Estimates for ideal, clean interfaces

1. Ni2In3(10-10)/ZnTiO3(0001) interface: ML-estimated r2SCAN+rVV10 (remark: this method failed a lab check: work of separation) interface separation energy 1.4 J/m^2